Machine-learning estimates for possibly hypothetical materials

* InNa₃S₃ (C2/c), T = 300 K: ML-r2SCAN+rVV10 isotopically pure lattice thermal conductivity 0.84 W/(m·K)